Q: What does ML-HSE06 with spin–orbit coupling give for the junction between Al₀.₅Ga₀.₅As₀.₆₂₅P₀.₃₇₅ and GaAs, coherently strained to (001)-oriented Al₀.₁₂₅Ga₀.₈₇₅As (remark: this method failed a lab check)?
A: The barrier height for electrons going from Al₀.₅Ga₀.₅As₀.₆₂₅P₀.₃₇₅ to GaAs is -0.17 eV.